## ScBiSr$_{2}$O$_{6}$ (space group P2$_{1}$/c), N-for-O substitution
ML-HSE results
remark: further charges may be stable
(0/-) CTL above the VBM: 2.27 eV

## amorphous Zr0.9Sr0.1O1.9 on SiGe
ML-r2SCAN with hybrid band edges results
remark: a learned potential made the glass; this method failed a lab check
ΔE$_{c}$ (barrier for electrons): 1.65 eV

## AgGaS2 (space group R3c), (11-20) surface, from the bulk band edges
ML-HSE results
valence band maximum below the vacuum level: 6.39 eV

## C$_{6}$H$_{3}$ONCl$_{4}$ (space group P$\bar{1}$)
ML-HSE results
estimated energy band gap: 3.77 eV

## Th12Ga14O33 (space group I-4)
ML-r²SCAN results
electron band mass: 1.10 m0

## Ca$_{6}$PH$_{3}$Se$_{3}$O$_{7}$ (space group P$\bar{4}$3m)
ML-r2SCAN+rVV10 results
hole effective mass: 4.8 m0

## ZrLi$_{4}$Se$_{4}$ (space group I$\bar{4}$2m)
ML-r2SCAN+rVV10 results
enthalpy of formation: -1.39 eV/atom

## SiIS (space group P-1), at 300 K
ML-r2SCAN+rVV10 results
κ$_{lat}$ without phonon-isotope scattering: 1.44 W/mK